Rough figures, taken from calculations and perturbed at random

- ferroelectric orthorhombic HfO2, F on O's site next to N on O's site: approximate HSE06 reaction energy gain for F_O(-1) + N_O(-1) → F_O–N_O(-2) -0.47 eV